* NbPtSi deposited on 6H-SiC(0001): ML-r²SCAN interface energy 2.0 J/m²
* Zr6FeAl2 deposited on β-Ga2O3(-201): ML-r²SCAN interface energy -4.0 J/m²
* YCo5 deposited on AlN(000-1): ML-r²SCAN interface energy 2.0 J/m²
* Ni2In on c-BN(001): ML-r²SCAN interface energy 4.2 J/m²
* Ti3Rh5 deposited on Si(001): ML-r²SCAN interface energy 0.1 J/m²
* IrSn2 on AlGaAs2(110): ML-r²SCAN interface energy 1.0 J/m²
* YRh5 deposited on O-terminated diamond(001): ML-r²SCAN interface energy -2.7 J/m²
* ScGa2 deposited on ZnO(0001): ML-r²SCAN interface energy -2.8 J/m²
* Be5Au deposited on InGaP2(001): ML-r²SCAN interface energy 0.7 J/m²
* ZrZn2 on diamond(111): ML-r²SCAN interface energy 2.7 J/m²
* AgZn on InAs(001): ML-r²SCAN interface energy 0.7 J/m²
* NbRh on Ga2AsP(001): ML-r²SCAN interface energy 0.5 J/m²
* YIn3 deposited on GaP(110): ML-r²SCAN interface energy 0.4 J/m²
* Sc2Pt on diamond(110): ML-r²SCAN interface energy 3.2 J/m²
* ReB2 deposited on InAlP2(110): ML-r²SCAN interface energy 2.6 J/m²
* NiGa deposited on Si(111): ML-r²SCAN interface energy 0.4 J/m²
* NbN deposited on Ge(111): ML-r²SCAN interface energy 0.7 J/m²
* WGe2 deposited on Si(110), with interfacial P: ML-r²SCAN interface energy 0.9 J/m²
* HfW2 deposited on InGaAs2(110): ML-r²SCAN interface energy 0.6 J/m²
* VNi2Ga deposited on diamond(110): ML-r²SCAN interface energy 3.6 J/m²
* Pd2As on InGaAs2(001): ML-r²SCAN interface energy 0.6 J/m²
* TiNi deposited on H-terminated diamond(110): ML-r²SCAN interface energy 1.0 J/m²
* Ag3Sn on Si(110), with segregated Sb: ML-r²SCAN interface energy 0.8 J/m²
* MgLa deposited on InAlP2(001): ML-r²SCAN interface energy -1.9 J/m²
* W5Si3 on Si(111), with segregated S: ML-r²SCAN interface energy 1.1 J/m²
* V2C deposited on GaAs(110): ML-r²SCAN interface energy 1.6 J/m²
* Zr3Ga2 deposited on H-terminated diamond(001): ML-r²SCAN interface energy 1.9 J/m²
* CuGa2 on InP(001): ML-r²SCAN interface energy 0.6 J/m²
* TaNi2Ga deposited on GaN(10-10): ML-r²SCAN interface energy 1.4 J/m²
* CoGa deposited on ZnTe(001): ML-r²SCAN interface energy 0.9 J/m²
* ScPd2Ga on AlGaSb2(110): ML-r²SCAN interface energy 0.4 J/m²
* ErAs deposited on ZnS(110): ML-r²SCAN interface energy -0.4 J/m²